Machine-learning estimates, not calculations

surrogate HSE06 predicts that a Mg atom occupying a Ge site beside Hf substituting for Ge in α-quartz GeO2 [P3121] (remark: shallow levels aren't counted) has a transition level above valence band (+1/0) of 0.8 eV. surrogate HSE06 predicts that Mg occupying one C site and one Si atom in place of a host C atom on neighbouring sites in 4H-SiC [P63mc] (remark: shallow levels aren't counted) has an energy of the +1/0 transition above the valence band top of 1.11 eV. estimated HSE06 gives the Be_W substitutional defect and one H atom in an interstitial position side by side in bulk 2H-WSe2 (remark: shallow levels aren't counted) an energy of the -1/-2 transition above the valence band top of 0.74 eV. ML-estimated HSE06 predicts that the Ga_In-Se_O pair in bixbyite In2O3 (remark: shallow levels aren't counted) has a +2/0 level relative to the VBM of 1.45 eV. ML-HSE06 gives silicon substituting for hafnium next to an extra, interstitial lithium atom in monoclinic HfO2 (remark: shallow levels aren't counted) a transition level above valence band (0/-1) of 4.63 eV. ML-predicted HSE06 gives a complex of gallium at a strontium site and tin at a strontium site in tetragonal SrTiO3 (remark: shallow levels aren't counted) a transition level above valence band (+1/-1) of 3.18 eV. surrogate HSE06 hybrid DFT predicts that a Cu interstitial defect next to a vanadium interstitial defect in InP (remark: shallow levels aren't counted) has an E(+3/+2) - E_VBM of 0.36 eV. ML-HSE06 gives an extra Na atom between lattice sites directly beside Cr at an interstitial site in MgO [Fm-3m] (remark: shallow levels aren't counted) a +2/+1 charge-state transition energy above the VBM of 4.49 eV. surrogate HSE06 gives an interstitial H atom and F at a site normally held by S side by side in bulk 2H-WS2 (remark: shallow levels aren't counted) a (+2/0) level measured from the valence band maximum of 0.16 eV. surrogate HSE06 predicts that a C_Hf substitution paired with C on the O site in zircon-type HfSiO4 (remark: shallow levels aren't counted) has a +2/0 thermodynamic level (from VBM) of 3.47 eV. ML-estimated HSE06 predicts that a nearest-neighbor pair of N substituting for O and Hf substituting for Sn in rutile SnO2 (remark: shallow levels aren't counted) has a +2/0 level relative to the VBM of 0.94 eV. ML-estimated HSE06 predicts that nitrogen replacing an oxygen atom beside substitutional carbon on the oxygen sublattice in beta-Ga2O3 [C2/m] (remark: shallow levels aren't counted) has a ε(+1/-1) − E_V of 3.03 eV. ML-predicted HSE06 predicts that Cu on Cd's site next to interstitial Fe in zinc-blende CdTe [F-43m] (remark: shallow levels aren't counted) has a (0/-1) level measured from the valence band maximum of 1.35 eV. surrogate HSE06 gives Ru on Si's site next to interstitial Na in diamond cubic Si [Fd-3m] (remark: shallow levels aren't counted) a +3/+2 ionization level above the VBM of 0.07 eV. ML-HSE06 gives the V_O-C_i pair in α-Al2O3 (remark: shallow levels aren't counted) a E(+4/+3) − E_VBM of 1.92 eV. surrogate HSE06 gives interstitial nitrogen beside a titanium atom occupying an aluminum site in rhombohedral LaAlO3 (remark: shallow levels aren't counted) a position of the 0/-1 level above the VBM of 4.27 eV.